A fitted model's guesses for known or invented materials (not calculations):

With ML-DFT-r2SCAN, we obtain for Mg2Ni3Sn3Ge2Rh5O20 (space group Imma, orthorhombic) (remark: without LO-TO splitting) a top optical phonon of 713 cm⁻¹.
Calculations on RhPb2 on AlP(001) with ML-DFT-r2SCAN yield an interface energy of 0.77 J/m².
Calculations on KCaVO4 (space group Pnma, orthorhombic) with ML-DFT-HSE06 yield an electronic permittivity of 3.02.
Calculations on amorphous 31.8K2O-48.5SiO2-11.4Na2O-8.3P2O5 (mol%) with ML-r2SCAN+rVV10 (remark: a learned potential made the glass) yield a formation energy of -2.59 eV/atom.
With ML-DFT-HSE06, we obtain for Cs2MnI4 (space group P21/m) an electronic permittivity of 3.13.
Calculations on amorphous Ta85Ge15 oxide with ML-r2SCAN+rVV10 (remark: a learned potential made the glass) yield a Young's modulus of 89 GPa.
Calculations on RbTaO3 (space group P63/mmc) with ML-r2SCAN+rVV10 yield a mean electron mass of 0.60 electron masses.
With ML-r2SCAN with HSE06 band edges, we obtain for the VPd2–Ge(110) interface (remark: this method failed a lab check) an electron barrier of 0.63 eV.
Calculations on the (010) surface of CuSc17Ir6O36 (space group P-1, triclinic) with ML-DFT-r2SCAN yield a surface energy of 1.34 J/m².
Calculations on Sr7LaO8 (space group Aem2, orthorhombic) with ML-r2SCAN+rVV10 yield a shear modulus of 59 GPa.
With ML-r2SCAN with hybrid band edges, we obtain for amorphous Sc0.5Be0.5O0.76N0.33 on GaN (remark: a learned potential made the glass; this method failed a lab check) an electron barrier of 1.49 eV.
With ML-DD-RSH-CAM, we obtain for H_{i} in Sc6WO12 (space group R-3, rhombohedral) (remark: further charges may be stable) a transition level above valence band (0/-1) of 5.08 eV.
With ML-r2SCAN with HSE06 band edges, we obtain for the AuCu3–InGaAs2(110) interface (remark: this method failed a lab check) an electron barrier of 0.02 eV.
With ML-DFT-r2SCAN, we obtain for the (10-10) surface of Ac9Ti2SiS13 (space group P63) a surface energy of 0.70 J/m².
Calculations on Zn4Te3S (space group R3m) with ML-DFT-r2SCAN yield a shear modulus of 26.1 GPa.
Calculations on a-SiO2/a-HfO2 (oxide layer: 50% Gd + 50% Sr) with ML-DFT-r2SCAN (remark: a learned potential made the glass; this method failed a lab check; the HfO2 is largely crystalline) yield a threshold shift of -0.859 V.
With ML-DFT-r2SCAN, we obtain for VZn2P3 (space group Pmc2_1, orthorhombic) an energy of formation of -0.38 eV per atom.
With ML-r2SCAN+rVV10 with HSE06 band edges, we obtain for Pm-3m CsCl(110) on P-3m1 ZrSe2(0001) a valence offset (film less substrate) of -0.88 eV.
With ML-r2SCAN+rVV10, we obtain for bilayer Zn(OH)2(H2O) (remark: this method failed a lab check) a work of separation of 0.555 J/m².
With ML-r2SCAN with hybrid band edges, we obtain for amorphous Nb2O5 on InP (remark: a learned potential made the glass; this method failed a lab check) an electron barrier of 1.23 eV.
Calculations on NaBaAgSnS4 (space group I-4, tetragonal) with ML-DFT-HSE06 yield a predicted band gap of 2.25 eV.
Calculations on amorphous 71MgO-29ZrO2 (mol%) with ML-DFT-r2SCAN (remark: a learned potential made the glass) yield a static dielectric constant of 14.9.
With ML-HSE06 + spin-orbit coupling, we obtain for the Ga0.8125In0.1875As/GaAs interface, (110) orientation, at the in-plane lattice constant of In0.55Ga0.45As (remark: this method failed a lab check) an electron barrier from the first layer into the second of 0.07 eV.
Calculations on V_{As}^× in La3YAs4 (space group Fm-3m, cubic) (at the As-rich extreme) with ML-r2SCAN+rVV10 yield a defect formation energy of 3.07 eV.